Rough figures, taken from calculations and perturbed at random

When a complex of substitutional S on the O site and a single N atom replacing O at nearest-neighbour separation in beta-Ga2O3 in C2/m is calculated with approximate HSE06, the binding energy of the +3 complex is 1.36 eV.
When boron in place of one nitrogen atom next to interstitial hydrogen in hexagonal BN is calculated with approximate HSE06, the defect-pair binding energy for B_N(0) + H_i(-1) → B_N–H_i(-1) is 2.99 eV.
We ran approximate HSE06 on the N_O-Li_i complex in monoclinic HfO2 in P21/c and found that its energy released by the reaction N_O(+2) + Li_i(+1) → N_O–Li_i(+3) is -0.57 eV.
When the F_i-H_i pair in CaF2 in Fm-3m is calculated with approximate HSE06, the binding energy (attraction positive) for F_i(-1) + H_i(-1) → F_i–H_i(-2) is -0.25 eV.
We ran approximate HSE06 on Zn occupying one Ga site next to substitutional In on the Ga site in zinc-blende GaAs and found that its binding energy, neutral complex from neutral partners is 0.29 eV.
We ran approximate HSE06 on the Be_Al-V_Al pair in w-AlN (remark: Be_Al–v_Al can rearrange into a lower defect; v_Al can rearrange into a lower defect) and found that its fixed-charge binding energy for Be_Al(0) + v_Al(0) → Be_Al–v_Al(0) is 0.74 eV.
We ran approximate HSE06 on Ga on Mg's site next to N on O's site in periclase (MgO) (remark: Ga_Mg–N_O(+4) may not be converged) and found that its binding energy (positive if they attract) (Ga_Mg(+1) + N_O(+3) → Ga_Mg–N_O(+4)) is -0.59 eV.
We ran approximate HSE06 on a nearest-neighbor pair of interstitial hydrogen and a zinc vacancy in crystalline InGaZnO4, with Ga and Zn ordered in rows (remark: the host may rearrange around v_Zn(0)) and found that its neutral binding energy is 3.95 eV.